Approximate values from a learned model for real and hypothetical materials (not calculations):

We ran ML-r²SCAN on AgZn2AlO4 (I4cm) and found that its static dielectric constant is 8.5. When Al2HfO7Zr (P63/mmc, No. 194) is calculated with ML-HSE, the static dielectric constant is 15.8. When Nb2Ir2InSb (I-42d) is calculated with ML-r²SCAN, the static dielectric constant is 30.7. When LiGeSbO5 (C2/c) is calculated with ML-r²SCAN, the static dielectric constant is 9.8. When O5SbZn3 (Pbam, No. 55) is calculated with ML-r²SCAN+U and HSE06, the static dielectric constant is 16.3. We ran ML-r²SCAN0 on HfMgO6W (R3, No. 146) and found that its static dielectric constant is 21.8. When iron phosphate (Pnma, No. 62) is calculated with ML-r²SCAN+U and HSE06, the static dielectric constant is 10.4. We ran ML-PBE0 on CaMoO6Ti (P63cm, No. 185) and found that its static dielectric constant is 20.2. When Bi6Gd3O13 (P21/m, No. 11) is calculated with ML-r²SCAN, the static dielectric constant is 23.9. When CuO5Sn2 (Cmcm, No. 63) is calculated with ML-r²SCAN+U and PBEsol+U, the static dielectric constant is 11.8. We ran ML-r²SCAN and PBEsol+U on Ag2GeMnS4 (I-4, No. 82) and found that its static dielectric constant is 9.5. We ran ML-PBEsol+U on calcium indate (Fd-3m, No. 227) and found that its static dielectric constant is 9.8. We ran ML-r²SCAN on BiCa2Cr2GdO7 (P41, No. 76) and found that its static dielectric constant is 19.9. We ran ML-r²SCANh on ScGaAl2O6 (Cm) and found that its static dielectric constant is 10.6. When N2S2Te (C2/m, No. 12) is calculated with ML-r²SCAN and r²SCAN+rVV10, the static dielectric constant is 63.6. When Zr3MoN6 (Pna21) is calculated with ML-r²SCAN, the static dielectric constant is 38.6.